Machine-learning estimates, not calculations

When Yb3Si5(10-11) deposited on CdBr2(0001) is calculated with surrogate r2SCAN+rVV10 (remark: this method failed a lab check: work of separation), the work of separation W_sep is 0.54 J/m^2. When PtSi(011) deposited on Ti3SiC2(0001) is calculated with surrogate r2SCAN+rVV10, the work of separation W_sep is 4.09 J/m^2. We ran surrogate r2SCAN+rVV10 on MgCu2(100) deposited on CdBr2(0001) (remark: this method failed a lab check: work of separation) and found that its work of separation W_sep is 0.34 J/m^2. When UO3(100) deposited on Ge(100) is calculated with surrogate r2SCAN+rVV10, the work of separation W_sep is 1.29 J/m^2. When the Ga(010)/zircon-type YVO4(110) interface is calculated with surrogate r2SCAN+rVV10 (remark: this method failed a lab check: a work of adhesion's change between two substrates), the work of separation W_sep is 0.61 J/m^2. When P4/mmm PdHg(111) on Pmn21 WTe2(001) is calculated with surrogate r2SCAN+rVV10, the work of separation W_sep is 0.98 J/m^2. We ran surrogate r2SCAN+rVV10 on I41md NbAs(101) on Fd-3m Ge(111) (remark: this method failed a lab check: work of separation) and found that its work of separation W_sep is 1.76 J/m^2. We ran surrogate r2SCAN+rVV10 on TbAs(100) deposited on SrPd2(111) and found that its work of separation W_sep is 1.47 J/m^2. We ran surrogate r2SCAN+rVV10 on tetragonal BaTiO3(110) deposited on Gd3BiO3(100) and found that its work of separation W_sep is 1.79 J/m^2. When R32 Ni3S2(01-12) on Pnma PtSi(011) is calculated with surrogate r2SCAN+rVV10, the work of separation W_sep is 2.54 J/m^2. When Ga(100) deposited on TiB(101) is calculated with surrogate r2SCAN+rVV10, the work of separation W_sep is 3.61 J/m^2. When Ti5Te4(100) deposited on Mg(10-11) is calculated with surrogate r2SCAN+rVV10, the work of separation W_sep is 0.6 J/m^2.